# Values estimated by a neural network for possibly hypothetical materials

ML-r²SCAN+rVV10 run on a-Ga0.51Hf0.36Sn0.13O1.745 (remark: a learned potential made the glass) finished: ρ = 7.08 g/cm3
an ML model of a dielectric-dependent hybrid+SOC run on junction between β-Al1.25In0.25Ga0.5O3 and β-AlInxGa1−xO3 (x = 0.5) on β-Ga2O3(010) (remark: this method failed a lab check) finished: valence-band offset (first layer minus the second layer) = -0.09 eV
ML-HSE06 hybrid DFT run on Sr2ZrGeS5 (Cmc2_1, No. 36) finished: estimated E_g = 0.56 eV
ML-r2SCAN meta-GGA run on niobium metal, dilute solid solution of lanthanum finished: ΔH_sol (elemental solute reference) = 2.02 eV
ML-r²SCAN and r²SCAN+rVV10 run on Sr2InGaTe5 (Cmc2_1, No. 36) finished: clamped-ion dielectric permittivity ε(∞) = 8.8
ML-r2SCAN meta-GGA run on ZrIr2 on CdTe(110) finished: interfacial energy = 0.97 J/m^2
ML-r²SCAN+rVV10 run on cubic Si(111) covered by orthorhombic BaCu2Se2(101) (remark: this method failed a lab check) finished: ideal work of separation (W_sep) = 1.78 J/m^2
ML-r2SCAN meta-GGA run on NaHf2Zr6Sb9 (P3m1) finished: bare plasma frequency ω_pl = 2.94 eV
ML-r²SCAN+rVV10 run on C14H13N5OCo (P-1, No. 2), neutral H vacancy (V(H)), H-rich chemical potentials finished: formation energy = 1.78 eV
ML-r²SCAN+rVV10 with HSE06 band edges run on Au(111) on Mg-ended KMgF3(001) (cubic perovskite structure) finished: n-type SBH = 5.48 eV
ML-r²SCAN with HSE06 band edges run on Er on ZnO(000-1) (remark: this method failed a lab check; 4f levels left out) finished: n-type SBH = -0.10 eV
ML-r²SCAN+U+rVV10 and HSE06 run on FeSi4O4·2H2O (R-3, No. 148) finished: ε(0) = 4.30
ML-r²SCAN+rVV10 run on Cs2ZnS2 (Ibam, No. 72) finished: B_0 = 24.1 GPa
ML-r²SCAN+rVV10 run on ordered Rb2Te0.8S0.2 (I4/m, No. 87), temperature: 300 finished: isotope-pure κ_ph at room temperature, averaged over directions (BTE, r2SCAN) = 0.88 W/m·K
ML-r²SCAN+rVV10 run on CaZrPd2Sb2 (P-3m1, No. 164) finished: rigidity modulus = 32.3 GPa
ML-HSE06 hybrid DFT run on ordered In0.5Ga0.5As (P-4m2, No. 115), Ga self-interstitial (Ga(i)) (remark: further charges may be stable) finished: donor level (+/0) above E_v = 0.70 eV
ML-r²SCAN+rVV10 run on Li2MgSiTe3S (Cm) finished: B_0 = 32.0 GPa
ML-r²SCAN+rVV10 run on CaSn2Sb (P4/mmm, No. 123), (115) surface plane finished: electron work function = 3.78 eV
ML-r²SCAN+rVV10 run on C11H15BO3 (P2/c, No. 13), (011) surface plane, from the bulk band edges finished: ionization potential (IP) = 5.63 eV
ML-r²SCAN+rVV10 run on ordered RbCuSe0.5S0.5 (Amm2, No. 38), (100) surface plane, from the bulk band edges finished: ionization potential (IP) = 3.23 eV
ML-HSE06 hybrid DFT run on CdBeS2 (I-42d), (101) surface, from the bulk band edges finished: ionization potential (IP) = 6.85 eV
ML-DD-RSH-CAM with spin-orbit coupling run on MgGaO2 (Pna2_1, No. 33) finished: estimated E_g = 3.99 eV
ML-r2SCAN meta-GGA run on Ag alloyed with In (T = 550 K) finished: free energy of solute segregation to grain boundaries = -0.13 eV
ML-r2SCAN meta-GGA run on thulium orthophosphate (P2/c, No. 13), (010) surface plane (remark: 4f levels left out) finished: ionization potential (IP) = 7.97 eV